Al3Zn8Ni21 [P4/mmm] | ML-PBEsol | electrical resistivity at 300 K 11.6 uOhm cm
YIrGa$_3$ [I4mm, No. 107] | ML-r²SCAN | electrical resistivity at 300 K 27.3 uOhm cm
ordered Ba$_{0.5}$Sr$_{0.5}$Ga [Cmcm, No. 63] | ML-r²SCAN | electrical resistivity at 300 K 96 uOhm cm
TiNb$_4$Zn [P4/mmm, No. 123] | ML-PBEsol + SOC | electrical resistivity at 300 K 48 uOhm cm
Tb$_2$Ni$_6$GaPt$_8$B [Cmmm, No. 65] | ML-r²SCAN | electrical resistivity at 300 K 28.6 uOhm cm
cubic Laves phase SrRh$_2$ | ML-r²SCAN | electrical resistivity at 300 K 73 uOhm cm
Zr$_5$Y$_3$C [P-1, No. 2] | ML-r²SCAN | electrical resistivity at 300 K 172 uOhm cm
NaCuP [F-43m, No. 216] | ML-r²SCAN | electrical resistivity at 300 K 14.5 uOhm cm
LaSb$_5$AsC$_4$ [P-4m2, No. 115] | ML-r²SCAN | electrical resistivity at 300 K 23.5 uOhm cm
TiGeAs [P4/nmm, No. 129] | ML-r²SCAN | electrical resistivity at 300 K 22.2 uOhm cm
FeCoCu$_2$Te$_6$Rh$_2$ [P-31m, No. 162] | ML-r²SCAN | electrical resistivity at 300 K 84 uOhm cm
VAs [P-6m2] | ML-r²SCAN | electrical resistivity at 300 K 31.4 uOhm cm
LiAg$_2$Se$_2$ [P-4m2, No. 115] | ML-r²SCAN | electrical resistivity at 300 K 60 uOhm cm
Ti$_3$Si$_2$ [P4/mbm, No. 127] | ML-r²SCAN | electrical resistivity at 300 K 29.8 uOhm cm
HfInNi6Ge6W2 [R-3m] | ML-r²SCAN | electrical resistivity at 300 K 50 uOhm cm
Ni3ZnN [Cmcm] | ML-r²SCAN | electrical resistivity at 300 K 37.4 uOhm cm
Ta$_3$Ti$_3$Nb$_{13}$ [Cmmm, No. 65] | ML-PBEsol + SOC | electrical resistivity at 300 K 52 uOhm cm
In$_2$Pd$_{15}$Pt$_7$ [P6/mmm, No. 191] | ML-r²SCAN | electrical resistivity at 300 K 29.2 uOhm cm
La$_{15}$YIn$_4$ [P4/mmm, No. 123] | ML-r²SCAN | electrical resistivity at 300 K 138 uOhm cm
Gd$_3$Y$_2$Sn$_4$Ir$_2$Ru$_4$ [I4/mmm, No. 139] | ML-PBEsol | electrical resistivity at 300 K 44.9 uOhm cm
Sn$_7$Bi$_7$Pd$_{10}$ [P2$_1$, No. 4] | ML-r²SCAN | electrical resistivity at 300 K 42.2 uOhm cm
Hf$_6$CBi [P-31c, No. 163] | ML-r²SCAN | electrical resistivity at 300 K 152 uOhm cm
Hf$_3$Fe$_3$Ge$_2$Rh [Pm-3m, No. 221] | ML-PBEsol | electrical resistivity at 300 K 53 uOhm cm
Ni$_2$VC$_3$ [P-3m1, No. 164] | ML-PBEsol + SOC | electrical resistivity at 300 K 47 uOhm cm
CoNi$_4$Zn$_5$ [P4/mmm, No. 123] | ML-PBEsol + SOC | electrical resistivity at 300 K 6.9 uOhm cm
V$_2$Mo [P-3m1, No. 164] | ML-r²SCAN | electrical resistivity at 300 K 16.4 uOhm cm
MgPtSi [I-43m, No. 217] | ML-r²SCAN | electrical resistivity at 300 K 31.1 uOhm cm
In$_8$C$_3$N [R-3m, No. 166] | ML-r²SCAN | electrical resistivity at 300 K 24.8 uOhm cm
PaNiC$_2$ [P4/nmm, No. 129] | ML-r²SCAN | electrical resistivity at 300 K 48 uOhm cm
Co$_2$BeZn [P4/mmm, No. 123] | ML-r²SCAN | electrical resistivity at 300 K 10.3 uOhm cm
Hf$_2$TiFeB$_6$ [P3, No. 143] | ML-r²SCAN | electrical resistivity at 300 K 21.2 uOhm cm
La2Pt4Ge3Si [P-4m2] | ML-PBEsol | electrical resistivity at 300 K 35.0 uOhm cm